Predictions of a model fitted to DFT for known or invented materials (not first-principles results).

According to ML-HSE, MgGe2Se3 [Immm] has a high-frequency dielectric constant of 20.0.
According to ML-r²SCAN, a (061)-oriented surface of manganese aluminum boride (Mn3Al2B2) [Cmmm] has an adsorption energy E_ads of N at the r2SCAN level of -1.14 eV.